# A fitted model's guesses for possibly hypothetical materials (not simulated directly)

Sc8HfS4 (I4/m)
functional: ML-r2SCAN
electrical resistivity at 300 K: 84 μΩ-cm

Ra3As2Sc2 (P21/m, #11)
functional: ML-r2SCAN
electrical resistivity at 300 K: 148 μΩ-cm

TbZrPd6 (P4/mmm)
functional: ML-r2SCAN
electrical resistivity at 300 K: 8.4 μΩ-cm

ThBi2Ru3CN (R-3m, #166)
functional: ML-r2SCAN
electrical resistivity at 300 K: 52 μΩ-cm

Ni3Bi2S2 (I213, #199)
functional: ML-r2SCAN
electrical resistivity at 300 K: 38.1 μΩ-cm

DyRu2Ge2 (P42/mcm, #132)
functional: ML-r2SCAN
electrical resistivity at 300 K: 25.0 μΩ-cm

Cu3Sc4O8 (R-3m, #166)
functional: ML-PBEsol
electrical resistivity at 300 K: 79 μΩ-cm

LaPt2Ag2 (I4/mmm)
functional: ML-r2SCAN
electrical resistivity at 300 K: 13.6 μΩ-cm

SbAgCo (Cmcm)
functional: ML-r2SCAN
electrical resistivity at 300 K: 25.4 μΩ-cm

ThP (Fm-3m)
functional: ML-r2SCAN
electrical resistivity at 300 K: 13.4 μΩ-cm

Ru7Pt (Fm-3m)
functional: ML-PBEsol
electrical resistivity at 300 K: 7.5 μΩ-cm

EuRhSi3 (I4mm, #107)
functional: ML-PBEsol
electrical resistivity at 300 K: 32.9 μΩ-cm

Sc3GaAl2 (P-3m1, #164)
functional: ML-PBEsol+SOC
electrical resistivity at 300 K: 25.2 μΩ-cm

AlGeBi (Cc)
functional: ML-PBEsol+SOC
electrical resistivity at 300 K: 40.3 μΩ-cm

Th2Pd (I4/mcm, #140)
functional: ML-PBEsol+SOC
electrical resistivity at 300 K: 60 μΩ-cm

La3Ni2B2N3 (I4/mmm)
functional: ML-r2SCAN
electrical resistivity at 300 K: 33.4 μΩ-cm

W2Sb (Pmmn, #59)
functional: ML-r2SCAN
electrical resistivity at 300 K: 42.2 μΩ-cm

ordered Ba0.125Sr0.375Ca0.5 (Pmn21, #31)
functional: ML-PBEsol+SOC
electrical resistivity at 300 K: 51 μΩ-cm

Na2TcPb (P4/mmm)
functional: ML-PBEsol
electrical resistivity at 300 K: 23.7 μΩ-cm

Th3SiP (Cmcm)
functional: ML-r2SCAN
electrical resistivity at 300 K: 51 μΩ-cm

Sr2Ni5Sn4 (C2/m, #12)
functional: ML-r2SCAN
electrical resistivity at 300 K: 44.6 μΩ-cm

Sc3Cu3Pd4 (R-3)
functional: ML-PBEsol
electrical resistivity at 300 K: 26.5 μΩ-cm

FeCoSi2 (P21/m, #11)
functional: ML-r2SCAN
electrical resistivity at 300 K: 30.3 μΩ-cm

WPd4 (Fmmm, #69)
functional: ML-r2SCAN
electrical resistivity at 300 K: 19.9 μΩ-cm